Rough figures, taken from calculations and perturbed at random.

Approximate r2SCAN+rVV10 with HSE06 band edges valence-band offset (ZrS₂ minus PdSe₂) for PdSe2 on ZrS2 (remark: this method failed a lab check: barrier for holes): about -0.22 eV.
The approximate r2SCAN+rVV10 with HSE06 band edges functional places the valence-band offset (SiH minus Mo₀.₂₅W₀.₇₅S₂) for Mo0.25W0.75S2 on SiH (remark: this method failed a lab check: barrier for holes) at 0.32 eV.
The approximate r2SCAN+rVV10 with HSE06 band edges value of the valence-band offset (Sb₂Te₃ minus GaS) for a bilayer with GaS on top of Sb₂Te₃ (remark: this method failed a lab check: barrier for holes) is about 2.0 eV.
Method: approximate r2SCAN+rVV10 with HSE06 band edges; property: valence-band offset (WSeS minus PtSeS); structure: PtSeS on WSeS (remark: this method failed a lab check: barrier for holes); value: about 0.86 eV.
In the case of a bilayer with BiTeBr on top of Sb₂Te₃ (remark: unreliable, as it has next to no gap; this method failed a lab check: barrier for holes), the valence-band offset (Sb₂Te₃ minus BiTeBr) from approximate r2SCAN+rVV10 with HSE06 band edges is 1.4 eV.
The value we adopt for the approximate r2SCAN+rVV10 with HSE06 band edges valence-band offset (PtSeS minus Mo₀.₅W₀.₅Te₂) of a bilayer with W₀.₅Mo₀.₅Te₂ on top of PtSeS (remark: this method failed a lab check: barrier for holes) is -1.45 eV.
Result for Mo0.25W0.75S2 on MoSeTe (remark: this method failed a lab check: barrier for holes), approximate r2SCAN+rVV10 with HSE06 band edges level, valence-band offset (MoSeTe minus Mo₀.₂₅W₀.₇₅S₂): 1.04 eV.
Approximate r2SCAN+rVV10 with HSE06 band edges | a bilayer with CF on top of SbI₃ (remark: this method failed a lab check: barrier for holes) | valence-band offset (SbI₃ minus CF) | about 2.43 eV
In the approximate r2SCAN+rVV10 with HSE06 band edges description of a bilayer with MgI₂ on top of HfNCl (remark: this method failed a lab check: barrier for holes), the valence-band offset (HfNCl minus MgI₂) is about -0.69 eV.
Density functional theory with approximate r2SCAN+rVV10 with HSE06 band edges puts the valence-band offset (ZnPS₃ minus In₂Se₃-tet) for In2Se3-tet on ZnPS3 (remark: this method failed a lab check: barrier for holes) at about -1.11 eV.
What does approximate r2SCAN+rVV10 with HSE06 band edges give for the valence-band offset (HfSe₂ minus Mo₀.₂₅W₀.₇₅Se₂) of Mo0.25W0.75Se2 on HfSe2 (remark: this method failed a lab check: barrier for holes)? -0.1 eV.
Applied to a bilayer with GaS on top of SiH (remark: this method failed a lab check: barrier for holes), approximate r2SCAN+rVV10 with HSE06 band edges gives the valence-band offset (SiH minus GaS) as 1.1 eV.
The valence-band offset (WSe₂ minus BiTeBr) obtained with approximate r2SCAN+rVV10 with HSE06 band edges for BiTeBr on WSe2 (remark: unreliable, as it has next to no gap; this method failed a lab check: barrier for holes) is 1.31 eV.
This section concerns a bilayer with PbI₂ on top of ZrSe₃ (remark: this method failed a lab check: barrier for holes), whose valence-band offset (ZrSe₃ minus PbI₂) in approximate r2SCAN+rVV10 with HSE06 band edges is 1.18 eV.
In the approximate r2SCAN+rVV10 with HSE06 band edges description of a bilayer with antimonene on top of BiOBr (remark: unreliable, as it has next to no gap; this method failed a lab check: barrier for holes), the valence-band offset (BiOBr minus antimonene) is -3.02 eV.
Within approximate r2SCAN+rVV10 with HSE06 band edges, the valence-band offset (MoO₃ minus Bi₂Te₂S) for a bilayer with Bi₂Te₂S on top of MoO₃ (remark: unreliable, as it has next to no gap; this method failed a lab check: barrier for holes) comes to about -2.39 eV.
The approximate r2SCAN+rVV10 with HSE06 band edges valence-band offset (PtSTe minus BiI₃) for a bilayer with BiI₃ on top of PtSTe (remark: this method failed a lab check: barrier for holes) is 2.26 eV.
